A fitted model's guesses for real and hypothetical materials (not calculations).

[ML-r2SCAN with HSE06 band edges] Zr2TiNi3O9 in #12, Va(Ti) defect (remark: further charges may be stable): (+1/0) donor level above the valence band = 0.81 eV
[ML-r2SCAN with HSE06 band edges] Li2MgZnF6 in #146, Va(F) defect (remark: further charges may be stable): (+1/0) donor level above the valence band = 6.23 eV
[ML-r2SCAN with HSE06 band edges] MgTiO3 in #161, Va(O) defect (remark: further charges may be stable): (+1/0) donor level above the valence band = 4.27 eV
[ML-r2SCAN with HSE06 band edges] MgSiO3 in #148, Al(Mg) defect (remark: further charges may be stable): (+1/0) donor level above the valence band = 7.42 eV
[ML-r2SCAN with HSE06 band edges] Li4Tl3InO8 in #33, O(In) defect (remark: further charges may be stable): (+1/0) donor level above the valence band = 1.23 eV
[ML-HSE06] Sr2GaAlSe5 in #36, F(Se) defect (remark: further charges may be stable): (+1/0) donor level above the valence band = 2.22 eV
[ML-HSE06] GdAsO3 in #62, P(O) defect (remark: further charges may be stable): (+1/0) donor level above the valence band = 1.62 eV
[ML-DD-RSH-CAM] Mo2O4(P2O7) in #62, Cu(i) defect (remark: further charges may be stable): (+1/0) donor level above the valence band = 4.80 eV
[ML-r2SCAN+rVV10 with HSE06 band edges] Zn2OS in #160, O(Zn) defect (remark: further charges may be stable): (+1/0) donor level above the valence band = 0.72 eV
[ML-DD-RSH-CAM] ScAl3C3 in #194, H(i) defect (remark: further charges may be stable): (+1/0) donor level above the valence band = 0.70 eV
[ML-HSE06] Sr3Ti2O7 in #139, F(O) defect (remark: further charges may be stable): (+1/0) donor level above the valence band = 3.45 eV
[ML-DD-RSH-CAM] Bi2Ni4O9 in #165, Bi(Ni) defect (remark: further charges may be stable): (+1/0) donor level above the valence band = 1.90 eV
[ML-DD-RSH-CAM] SnZrO4 in P-1, O vacancy (remark: further charges may be stable): (+1/0) donor level above the valence band = 3.81 eV
[ML-r2SCAN+rVV10 with HSE06 band edges] Bi4TeS5 in #11, S(Bi) defect (remark: further charges may be stable): (+1/0) donor level above the valence band = 0.72 eV
[ML-r2SCAN with HSE06 band edges] Cu3NbS4 in P-43m, F on S's site (remark: further charges may be stable): (+1/0) donor level above the valence band = 1.73 eV
[ML-HSE06] In2AlSb3 in #44, Va(Sb) defect (remark: further charges may be stable): (+1/0) donor level above the valence band = 0.41 eV